Estimated by a model fitted to DFT

| Formula | Space group | System | Theory | Remark | Result |
|---|---|---|---|---|---|
| wurtzite zinc monoxide | P6_3mc, #186 | substitutional Ge impurity at the Zn site next to a substitutional Si impurity at the Zn site | ML-predicted HSE06 | shallow levels aren't counted | (4+/2+) transition level above the valence band 1.49 eV |
| monoclinic ZrO2 | P21/c | Mg on Zr's site next to interstitial C | ML-predicted HSE06 | shallow levels aren't counted | (4+/2+) transition level above the valence band 0.41 eV |
| tungstenite (tungsten(IV) sulfide) | P6_3/mmc, #194 | substitutional La impurity at the W site next to interstitial Be | ML-predicted HSE06 | shallow levels aren't counted | (+/0) donor level above the valence band 0.52 eV |
| bixbyite diindium trioxide | Ia-3, #206 | substitutional Hf impurity at the In site next to an In vacancy defect | estimated HSE06 | shallow levels aren't counted | (2+/+) double donor level above the valence band 0.49 eV |